Machine-learning estimates, not calculations

1. VB(010) (Cmcm) on top of SrCO3(001) (Pnma): ML-estimated r2SCAN+rVV10 (remark: this method failed a lab check: work of separation) ideal work of separation (W_sep) 1.57 J m-2
2. Pt3Ge(211) (I4/mcm) on top of NbGe2(10-11) (P6222): ML-estimated r2SCAN+rVV10 ideal work of separation (W_sep) 3.22 J m-2
3. TaS2(0001) (P63/mmc) on top of ThSe2(001) (Pnma): ML-estimated r2SCAN+rVV10 (remark: this method failed a lab check: work of separation) ideal work of separation (W_sep) 0.74 J m-2
4. ZrSi2(010) (Cmcm) on top of LaBi(100) (Fm-3m): ML-estimated r2SCAN+rVV10 ideal work of separation (W_sep) 1.45 J m-2
5. BaMoO4(001) (I41/a) on top of ZnSiAs2(100) (I-42d): ML-estimated r2SCAN+rVV10 ideal work of separation (W_sep) 0.35 J m-2
6. Zr5Al3C(10-10) (P63/mcm) on top of Cs2PtCl6(110) (Fm-3m): ML-estimated r2SCAN+rVV10 (remark: this method failed a lab check: work of separation) ideal work of separation (W_sep) 1.71 J m-2
7. W(110) (Im-3m) on top of GeO2(10-10) (P3121): ML-estimated r2SCAN+rVV10 (remark: this method failed a lab check: work of separation) ideal work of separation (W_sep) 3.35 J m-2
8. Fm-3m SrTe(100) on P42/ncm AuBr(001): ML-estimated r2SCAN+rVV10 ideal work of separation (W_sep) 0.25 J m-2
9. Hf3AlN(001) (Cmcm) on top of AlGaAs2(001) (P-4m2) [zincblende (100)]: ML-estimated r2SCAN+rVV10 (remark: this method failed a lab check: work of separation) ideal work of separation (W_sep) 2.26 J m-2
10. La(111) (Fm-3m) on top of PaIr3(111) (Pm-3m): ML-estimated r2SCAN+rVV10 ideal work of separation (W_sep) 3.41 J m-2
11. V3Sn(110) (Pm-3n) on top of Cu3Al(100) (Pmmn): ML-estimated r2SCAN+rVV10 ideal work of separation (W_sep) 3.97 J m-2
12. NbPd3(001) (I4/mmm) on top of Cu2ZnGeSe4(101) (I-42m): ML-estimated r2SCAN+rVV10 (remark: this method failed a lab check: work of separation) ideal work of separation (W_sep) 2.68 J m-2
13. NaYS2(10-14) (R-3m) on top of LaGaO3(100) (Pnma): ML-estimated r2SCAN+rVV10 ideal work of separation (W_sep) 1.12 J m-2
14. P-6m2 WC(11-20) on Im-3m Mo(110): ML-estimated r2SCAN+rVV10 ideal work of separation (W_sep) 5.44 J m-2
15. NbN(100) (Fm-3m) on top of Ta2C(0001) (P-3m1): ML-estimated r2SCAN+rVV10 ideal work of separation (W_sep) 3.51 J m-2
16. Mo5Ge3(110) (I4/mcm) on top of GaSb(110) (F-43m): ML-estimated r2SCAN+rVV10 (remark: this method failed a lab check: work of separation) ideal work of separation (W_sep) 2.15 J m-2
17. Pm-3m Cu3Au(111) on R-3m CdCN2(01-12): ML-estimated r2SCAN+rVV10 (remark: this method failed a lab check: work of separation) ideal work of separation (W_sep) 0.86 J m-2
18. P63/mmc GaS(0001) on Pa-3 ZnSe2(110): ML-estimated r2SCAN+rVV10 ideal work of separation (W_sep) 0.25 J m-2
19. Nb3Te(110) (Pm-3n) on top of LiZn(110) (Fd-3m): ML-estimated r2SCAN+rVV10 ideal work of separation (W_sep) 2.96 J m-2
20. Ga(100) (Cmce) on top of Nb3Te(111) (Pm-3n): ML-estimated r2SCAN+rVV10 ideal work of separation (W_sep) 3.33 J m-2
21. Cmcm YSi(010) on Cmcm ZrSi2(021): ML-estimated r2SCAN+rVV10 ideal work of separation (W_sep) 2.13 J m-2
22. Cmc21 MoP2(010) on F-43m BeS(100): ML-estimated r2SCAN+rVV10 (remark: this method failed a lab check: work of separation) ideal work of separation (W_sep) 1.05 J m-2
23. R-3c FeBO3(10-11) on I4mm Pb2ZrTiO6(100) [perovskite (110)]: ML-estimated r2SCAN+rVV10 ideal work of separation (W_sep) 1.39 J m-2
24. WN(10-12) (P-6m2) on top of Li2PdO2(001) (Immm): ML-estimated r2SCAN+rVV10 (remark: this method failed a lab check: work of separation) ideal work of separation (W_sep) 1.74 J m-2
25. CuAl2(211) (I4/mcm) on top of SnO2(101) (P42/mnm): ML-estimated r2SCAN+rVV10 (remark: this method failed a lab check: work of separation) ideal work of separation (W_sep) 2.87 J m-2
26. Cs2ZrCl6(110) (Fm-3m) on top of InAs(110) (F-43m): ML-estimated r2SCAN+rVV10 ideal work of separation (W_sep) 0.16 J m-2
27. NbN(10-12) (P-6m2) on top of Al2O3(100) (C2/m): ML-estimated r2SCAN+rVV10 (remark: this method failed a lab check: work of separation) ideal work of separation (W_sep) 2.36 J m-2
28. LaCu2(10-10) (P6/mmm) on top of TiAl(101) (P4/mmm): ML-estimated r2SCAN+rVV10 ideal work of separation (W_sep) 2.85 J m-2
29. VB(010) (Cmcm) on top of YGa2(10-11) (P6/mmm): ML-estimated r2SCAN+rVV10 ideal work of separation (W_sep) 3.18 J m-2
30. SrCl2(111) (Fm-3m) on top of CaF2(111) (Fm-3m): ML-estimated r2SCAN+rVV10 ideal work of separation (W_sep) 0.37 J m-2
31. Mo(110) (Im-3m) on top of Sn(100) (I41/amd): ML-estimated r2SCAN+rVV10 ideal work of separation (W_sep) 3.26 J m-2
32. YH2(111) (Fm-3m) on top of ZrSe2(0001) (P-3m1): ML-estimated r2SCAN+rVV10 (remark: this method failed a lab check: work of separation) ideal work of separation (W_sep) 1.69 J m-2